formula & symmetry & functional & rigidity modulus [GPa] \\
\hline
HgBi4Te2Se & P2/m & ML-r2SCAN+rVV10 & 16.5 \\
rhombohedral Ce$_3$Pt$_8$Au & R3m & ML-r²SCAN & 63 \\